# Values estimated by a neural network for known or invented materials (not first-principles results)

When bilayer CuCl(ONa) is calculated with ML-r²SCAN+rVV10 (remark: this method failed a lab check), the work of separation is 0.287 J/m².